Approximate values from a learned model for real and hypothetical materials (not calculations):

ML-r2SCAN+D3 run on a-Sb15Se72Si13 (remark: a learned potential made the glass) finished: predicted bandgap without tail states = 1.54 eV
ML-r2SCAN meta-GGA run on a-Si0.61Y0.22Ti0.17OxNy (N/(N+O) = 0.2) (remark: a learned potential made the glass) finished: predicted gap with tail states = 2.45 eV
ML-r2SCAN+D3 run on a-As6Ge41Se46Si7 (remark: a learned potential made the glass) finished: predicted bandgap without tail states = 1.47 eV
ML-r2SCAN+D3 run on amorphous Ge35Si12Te38Se15 (remark: a learned potential made the glass) finished: predicted bandgap without tail states = 1.17 eV
ML-r2SCAN meta-GGA run on a-SiO2-MgO-SrO (36 mol% MgO and 8 mol% SrO, balance SiO2) (remark: a learned potential made the glass) finished: predicted gap with tail states = 4.34 eV
ML-HSE06 hybrid DFT run on a-Ti0.44Si0.38Al0.18OxNy (N/(N+O) = 0.29) (remark: a learned potential made the glass) finished: predicted gap with tail states = 3.06 eV
ML-r2SCAN meta-GGA run on a-Si0.42Al0.35Sc0.17Y0.06OxNy (N/(N+O) = 0.31) (remark: a learned potential made the glass) finished: predicted gap with tail states = 3.24 eV
ML-r2SCAN meta-GGA run on a-Si28.5La5.8O65.7 (remark: a learned potential made the glass) finished: predicted gap with tail states = 4.55 eV
ML-HSE06 hybrid DFT run on a-Te0.65Ti0.35OxNy (N/(N+O) = 0.28) (remark: a learned potential made the glass) finished: predicted gap with tail states = 2.63 eV
ML-HSE06 hybrid DFT run on a-S7Sb10Se35Te48 (remark: a learned potential made the glass) finished: predicted bandgap without tail states = 1.31 eV
ML-r2SCAN meta-GGA run on amorphous Si62Sr22Al16 oxide (remark: a learned potential made the glass) finished: predicted gap with tail states = 4.42 eV
ML-HSE06 hybrid DFT run on a-Si0.84Ta0.09Mg0.07O1.975 (remark: a learned potential made the glass) finished: predicted gap with tail states = 5.24 eV